a-Si$_{0.62}$Ge$_{0.23}$B$_{0.15}$O$_{1.925}$ by ML-r2SCAN+rVV10 (remark: a learned potential made the glass) => formation energy -2.61 eV atom⁻¹
a-H-B-N-C (33 at.% B, 16 at.% N and 5 at.% C, balance H, 1.897 g/cm3) by ML-r2SCAN+rVV10 (remark: a learned potential made the glass) => formation energy -0.28 eV atom⁻¹
amorphous Zn44As27Sn19Hf10 oxide by ML-r2SCAN+rVV10 (remark: a learned potential made the glass) => formation energy -1.92 eV atom⁻¹
amorphous Ca$_{0.45}$Zr$_{0.39}$Mg$_{0.07}$B$_{0.09}$ alloy by ML-r2SCAN (remark: a learned potential made the glass) => formation energy 0.13 eV atom⁻¹
a-In$_{0.62}$Hf$_{0.2}$Ge$_{0.14}$Sn$_{0.04}$O$_{1.69}$ by ML-r2SCAN+rVV10 (remark: a learned potential made the glass) => formation energy -2.20 eV atom⁻¹
a-Ge$_{0.57}$Te$_{0.43}$O$_{2}$ by ML-r2SCAN+rVV10 (remark: a learned potential made the glass) => formation energy -1.44 eV atom⁻¹
amorphous W59B35Ti6 by ML-r2SCAN (remark: a learned potential made the glass) => formation energy 0.01 eV atom⁻¹
a-Y$_{0.55}$Ta$_{0.23}$Si$_{0.22}$O$_{1.84}$ by ML-r2SCAN+rVV10 (remark: a learned potential made the glass) => formation energy -3.50 eV atom⁻¹
amorphous N47Si32B21 oxide by ML-r2SCAN+rVV10 (remark: a learned potential made the glass) => formation energy -2.05 eV atom⁻¹
a-Si$_{0.64}$Al$_{0.16}$Ge$_{0.1}$Y$_{0.1}$O$_{1.87}$ by ML-r2SCAN+rVV10 (remark: a learned potential made the glass) => formation energy -2.95 eV atom⁻¹
amorphous Fe–Ta–B alloy (80 at.% Fe, 10 at.% Ta and 10 at.% B) by ML-r2SCAN (remark: a learned potential made the glass) => formation energy 0.09 eV atom⁻¹
a-Si$_{0.4}$B$_{0.54}$O$_{0.06}$ (2.482 g/cm3) by ML-r2SCAN+rVV10 (remark: a learned potential made the glass) => formation energy 0.06 eV atom⁻¹